Machine-learning estimates, not calculations

estimated r²SCAN+rVV10 run on TiAl (001) on a Sr3Ti2O7 (001) substrate (remark: this method failed a lab check: work of separation) finished: work of separation = 1.88 J m-2
estimated r²SCAN+rVV10 run on Cd (10-11) on a KAuO2 (010) substrate (remark: this method failed a lab check: work of separation) finished: work of separation = 0.28 J m-2
estimated r²SCAN+rVV10 run on tetragonal PbTiO3 (100) on a BaSrTi2O6 (110) [perovskite (100)] substrate finished: work of separation = 2.64 J m-2
estimated r²SCAN+rVV10 run on Ga(010) on PbWO4(101) (scheelite structure) (remark: this method failed a lab check: a work of adhesion's change between two substrates) finished: work of separation = 0.51 J m-2
estimated r²SCAN+rVV10 run on Ta3B2 (100) on a Hf2Ge (101) substrate finished: work of separation = 4.21 J m-2
estimated r²SCAN+rVV10 run on Nb(110) on MoC(10−11) (tungsten carbide structure) (remark: this method has passed no lab check, and failed one on pairs that react) finished: work of separation = 4.73 J m-2
estimated r²SCAN+rVV10 run on P63/mmc Co(10-11) on Pm-3m PdCu3(100) finished: work of separation = 3.53 J m-2
estimated r²SCAN+rVV10 run on CuZn (110)/NbC (001) (rock salt type) (remark: this method has passed no lab check, and failed one on pairs that react) finished: work of separation = 1.94 J m-2
estimated r²SCAN+rVV10 run on hexagonal GaN (10-10) on a SnTe (100) substrate finished: work of separation = 0.89 J m-2
estimated r²SCAN+rVV10 run on CuAlS2 (101) on a SnO2 (110) substrate finished: work of separation = 0.84 J m-2
estimated r²SCAN+rVV10 run on Cu (100) on a PtSn2 (111) substrate finished: work of separation = 1.9 J m-2
estimated r²SCAN+rVV10 run on I4/mmm HfH2(112) on F-43m InAs(110) (remark: this method failed a lab check: work of separation) finished: work of separation = 1.23 J m-2
estimated r²SCAN+rVV10 run on hexagonal La (0001) on a cubic GaN (111)A substrate (remark: this method failed a lab check: work of separation) finished: work of separation = 3.04 J m-2
estimated r²SCAN+rVV10 run on V6Si5 (010) on a HoMg (100) substrate finished: work of separation = 3.2 J m-2
estimated r²SCAN+rVV10 run on CuTe (001) on an AuSn4 (001) substrate finished: work of separation = 0.43 J m-2
estimated r²SCAN+rVV10 run on RuAl (110) on a Rb2O (100) substrate (remark: this method failed a lab check: work of separation) finished: work of separation = 0.55 J m-2